Estimated by a model fitted to DFT

Q: What does ML-estimated r²SCAN+rVV10 give for P63mc AlN(0001)A on R-3m NiBr2(0001)?
A: The work of separation is 0.3 J m⁻².

Task: estimate the ML-estimated r²SCAN+rVV10 result for the hcp Os(0001)/Mn5Si3-type Y$_5$Si$_3$(0001) interface.
Answer: work of separation 4 J m⁻²